Learned estimates of DFT results for possibly hypothetical materials (not first-principles results).

Q: What does ML-r2SCAN meta-GGA give for Mg2BeTa2O8 (C2/c)?
A: The hole effective mass mh* is 3.9 m0.

Q: What does ML-r2SCAN meta-GGA give for BePd on amorphous ZrO2 (remark: a learned potential made the glass; this method failed a lab check)?
A: The effective work function (EWF) is 3.98 eV.